# A fitted model's guesses for materials that may not exist (not calculations)

Crystal  Symmetry  System  Theory  Remark  Result
ThNi2Sn  P63/mmc  -  ML-DFT-r2SCAN  -  predicted Eg 0.00 eV
BaPr2CuO5  P4/mbm  -  ML-DFT-r2SCAN  -  rigidity modulus 64 GPa
Sr2InTaO6  C2/m  sodium at the strontium position (Na_Sr)  ML-r²SCAN with HSE06 band edges  further charges may be stable  (0/-1) acceptor level above the valence band 0.93 eV
Hf4S3N  R-3m  -  ML-DFT-PBEsol  -  E_f -1.52 eV/atom
Mg2Os3Al  P63/mmc  -  ML-DFT (LDA)  -  rigidity modulus 66 GPa
Li3In2  R-3m  (100) surface  ML-DFT-r2SCAN  -  work function Φ 3.28 eV
W on ZnO(000-1)  -  -  ML-DFT-r2SCAN  -  energy per unit interface area -0.02 J m⁻²
amorphous La53B47 oxide  -  -  ML-r²SCAN+rVV10  a learned potential made the glass  Young's modulus (Y) 72 GPa
CsKSn2  Amm2  -  ML-DFT-HSE06  -  predicted Eg 1.05 eV
amorphous SiO2–HfO2 dielectric stack incorporating a layer of Cs–Nb–O with cation fractions of 50% Cs and 50% Nb  -  -  ML-DFT-r2SCAN  a learned potential made the glass; this method failed a lab check; the HfO2 is largely crystalline  threshold voltage shift -1.214 V
Ca2Sm4PdPtO12  P1  -  ML-DFT-HSE06  4f levels left out  predicted Eg 3.10 eV
Fd-3m YIr2(111) on I23 Bi12GeO20(100)  -  -  ML-r²SCAN+rVV10  this method failed a lab check  work of separation per unit area 3.17 J m⁻²
CuAu(101) on ZrSiO4(101) (zircon structure)  -  -  ML-r²SCAN+rVV10 with HSE06 band edges  -  Ec − EF at the interface 3.38 eV
TlCr28GaCo3  P4/mmm  -  ML-DFT-r2SCAN  -  predicted Eg 0.00 eV
Pm-3m Ca3BiN(110) on Pnma YScO3(110)  -  -  ML-r²SCAN+rVV10 with HSE06 band edges  -  valence-band edge of Ca3BiN above that of YScO3 4.20 eV
BaIn2Se4  Fddd  palladium at the indium position (Pd_In)  ML-r²SCAN+rVV10 with HSE06 band edges  further charges may be stable  (0/-1) acceptor level above the valence band 1.19 eV